Calculated results with some random noise added

Crystal	Space group	System	Method	Remark	Result
hafnia	Pca2₁, orthorhombic	Hᵢ-Ta(Hf) complex	approximate HSE	-	E_bind (neutral pair from neutral constituents, positive means attraction) 3.22 eV
wurtzite AlN	P63mc	Ca on Al's site next to Sc on Al's site	approximate HSE	-	trap level E_t − E_v (0/+1) 0.55 eV
gallium(III) nitride	-	Zn(Ga)-Mg(Ga) complex	approximate HSE	-	E_bind (Mg(Ga)⁻¹ + Zn(Ga)⁻¹ -> (Mg(Ga)–Zn(Ga))⁻², positive means attraction) -0.33 eV
monoclinic ZrO2	P21/c	C on O's site next to Y on Zr's site	approximate HSE	-	trap level E_t − E_v (0/+2) 2.99 eV
4H-silicon carbide	P6₃mc, hexagonal	V(C)-Si(C) complex	approximate HSE	Si_C–v_C can rearrange into a lower defect	trap depth E_c − E_t (+1/+2) 1.8 eV
zinc-blende SiGe	-	As(Si)-As(Si) complex, an ordered alloy	approximate HSE	As_Si–As_Si can rearrange into a lower defect	E_bind (As(Si)⁺¹ + As(Si)⁺¹ + e⁻ -> (As(Si)–As(Si))⁺¹, positive means attraction) -0.33 eV
diamond cubic Si	Fd-3m	Au on Si's site next to N on Si's site	approximate HSE	-	E_bind (n-type limit, E_F = E_c, positive means attraction) 1.39 eV
rhombohedral LAO	R3̄c, rhombohedral	Hᵢ-V(La) complex	approximate HSE	the host may rearrange around v_La–H_i(0)	E_bind (V(La)⁻¹ + Hᵢ⁺¹ -> (V(La)–Hᵢ)⁰, positive means attraction) 1.74 eV
HZO	Pc, monoclinic	Ti(Hf)-Al(Zr) complex, an ordered alloy	approximate HSE	-	E_bind (n-type limit, E_F = E_c, positive means attraction) -0.24 eV
copper	-	migration of the Al(Cu)–V(Cu) pair	approximate r²SCAN	-	ΔE_m for 3D migration 0.65 eV
aluminum	-	migration of the Pt(Al)–V(Al) pair	approximate r²SCAN	-	ΔE_m for 3D migration 0.95 eV
alpha-aluminum oxide	-	Si(Al)-Hf(Al) complex	approximate HSE	-	E_bind (E_F = E_v + E_g/2, positive means attraction) -0.69 eV
yttrium aluminum garnet	Ia3̄d, cubic	interstitial vanadium diffusion, garnet, doubly positive, unpaired electrons: 3	approximate r²SCAN	-	ΔE_m for 3D migration 1.88 eV
A-lanthana	-	Hᵢ-Hᵢ complex	approximate HSE	-	E_bind (Hᵢ⁻¹ + Hᵢ⁻¹ -> (Hᵢ–Hᵢ)⁻², positive means attraction) 0.12 eV
InGaZnO4	P2/m	Zn on Ga's site next to a vacancy of Ga, an ordered alloy	approximate HSE	the host may rearrange around Zn_Ga–v_Ga(-1); the host may rearrange around v_Ga(0); v_Ga can rearrange into a lower defect	E_bind (Zn(Ga)⁻¹ + V(Ga)⁰ -> (Zn(Ga)–V(Ga))⁻¹, positive means attraction) -0.2 eV
TaN	P-6m2	B migration by the interstitial mechanism, WC-type	approximate r²SCAN	-	migration barrier in the (0 0 1) plane 0.46 eV
zinc(II) oxide	-	V(O)-V(O) complex	approximate HSE	v_O–v_O(+4) may not be converged	E_bind (V(O)⁺² + V(O)⁺² -> (V(O)–V(O))⁺⁴, positive means attraction) -1.08 eV
gallium(III) oxide	C2/m, monoclinic	interstitial H (Hᵢ) diffusion, β-phase, singly positive	approximate r²SCAN	-	migration barrier E_m in the [0 1 0] direction 0.35 eV
germanium	-	Ga(Ge)-Ga(Ge) complex	approximate HSE	-	E_bind (Ga(Ge)⁻¹ + Ga(Ge)⁻¹ -> (Ga(Ge)–Ga(Ge))⁻², positive means attraction) -0.66 eV
germania	P4₂/mnm, tetragonal	interstitial Ti (Tiᵢ) diffusion, rutile, net charge +4	approximate r²SCAN	In r2SCAN a form with the displaced host atom further from the guest, or the host further rearranged, lies up to 0.3 eV below the lowest compact form	migration barrier E_m in the [0 0 1] direction 0.38 eV
anatase TiO2	I41/amd	Y on Ti's site next to interstitial H	approximate HSE	the host may rearrange around Y_Ti(+1)	E_bind (Fermi level at the host's own trapped hole's level, positive means attraction) -0.34 eV
rutile stannic oxide	P4₂/mnm, tetragonal	V(O)-Nb(Sn) complex	approximate HSE	at or just beyond a band edge in HSE06	trap depth E_c − E_t (0/+1) -0.52 eV